ordered Ba₀.₅Ca₁.₅Hf₁.₅Zr₁.₅As₃ [P4/mmm] by ML-r2SCAN → incompressibility 70 GPa
Rb₂MgGeTe₄ [I4̄2m], Te-site vacancy (V_Te) by ML-r2SCAN with HSE06 band edges (remark: further charges may be stable) → acceptor ionization energy (0/-) 1.58 eV
CaO (100)/ZnCN₂ (110) interface by ML-r2SCAN+rVV10 with HSE06 band edges → valence band offset (CaO relative to ZnCN₂) 0.59 eV
interface between Mg₃Sc and a-HfSiO₄ by ML-r2SCAN (remark: a learned potential made the glass; this method failed a lab check) → effective work function of the metal on the dielectric 3.65 eV